Surrogate-model predictions

surrogate HSE06 hybrid DFT gives Li on Ga's site next to Lu on Ga's site in wurtzite GaN (space group P63mc) a pair binding energy (neutral pair from neutral constituents, > 0 is attractive) of 0.29 eV.